Machine-learned estimates follow: all values approximate what the named method would give, and none is a calculation or measurement. Some random noise has been added.

For reference, the estimated r²SCAN segregation energy (energy change on moving the dopant from inside the semiconductor to its most stable interface site) for substitutional Be where amorphous Zr₀.₇La₀.₃O₁.₈₅ meets Si (100) (remark: an idealized interface; a learned potential made the glass) is about -0.7 eV.
The estimated r²SCAN number for the segregation energy per atom (most stable interface position minus a position inside the semiconductor) of a single Pt interstitial at the interface between Pd₂Ge and SiGe (100) (remark: an idealized interface) is -1.7 eV.
Method: estimated r²SCAN; property: segregation energy (energy change on moving the dopant from inside the semiconductor to its most stable interface site); structure: Ti₃Ir (relaxed from COD 1537950) on Si (110) with a single C atom replacing Si at the interface (remark: an idealized interface); value: -0.65 eV.
Estimated r²SCAN segregation energy per atom (most stable interface position minus a position inside the semiconductor) for the N_i defect at the Si (110) face beneath a layer of Ga (remark: an idealized interface): -2.0 eV.
We consider S substituting for Si sitting between the amorphous Al₀.₆Nd₀.₄O₁.₅ film and the Si (100) surface (remark: an idealized interface; a learned potential made the glass), for which the estimated r²SCAN best-site segregation energy is about -0.8 eV.
Estimated bulk-to-interface transfer energy (dopant energy at the best interface site minus that in the semiconductor) for a substitutional Be atom at the interface that Si (100) forms with ScRh (relaxed from COD 2310892) (remark: an idealized interface) (estimated r²SCAN): about -1.8 eV.
The estimated r²SCAN functional places the segregation energy (minimum dopant energy over interface sites minus its energy within the semiconductor) for Bi substituting for Si at the junction of Nb₃Sn (relaxed from COD 1523423) and Si (100) (remark: an idealized interface) at about -2.0 eV.
If estimated r²SCAN is used for Ga substituting for Si at an interface site in the Sr₅Si₃/SiGe (100) stack (remark: an idealized interface), the resulting segregation energy is -0.7 eV.
For the energy of segregation (dopant at the optimal interface site minus dopant in the semiconductor) for an extra F atom between lattice sites located at the Si (110)/Na boundary (remark: an idealized interface), the estimated r²SCAN value is -3.7 eV.
The estimated r²SCAN functional places the minimum segregation energy (interface minus semiconductor interior, at the most favourable site) for an extra N atom between lattice sites where Ni₃Sb (relaxed from COD 1537947) meets Si (111) (remark: an idealized interface) at -1.2 eV.
Estimated r²SCAN | B at an interstitial site sitting between the Pt film and the SiGe (110) surface (remark: an idealized interface) | interfacial segregation energy (energy at the preferred interface site, taking the semiconductor interior as zero) | -2.5 eV
We report the estimated r²SCAN segregation energy (energy change on moving the dopant from inside the semiconductor to its most stable interface site) for the P_Si substitutional defect at the interface that Si (100) forms with Ga (remark: an idealized interface) as -1.3 eV.
The value we adopt for the estimated r²SCAN interfacial dopant segregation energy of a substitutional C atom at the Si (100) face beneath a layer of Pd₂As (relaxed from COD 9012381) (remark: an idealized interface) is -0.7 eV.
Estimated r²SCAN | the W interstitial located at the Si (111)/Y₃Ge₅ (AlB2 type with ordered vacancies) boundary (remark: an idealized interface) | interface segregation energy (lowest-energy interface site minus semiconductor bulk site) | -0.9 eV
According to estimated r²SCAN, the interfacial segregation energy (energy at the preferred interface site, taking the semiconductor interior as zero) for B on the Si sublattice located at the Si (110)/ZrVSi (relaxed from COD 9008332) boundary (remark: an idealized interface) equals about -1.11 eV.
The estimated r²SCAN number for the dopant segregation energy (positive if the dopant prefers the semiconductor interior to every interface site) of the F_i defect at an interface site in the LaSe/SiGe (100) stack (remark: an idealized interface) is -2.99 eV.
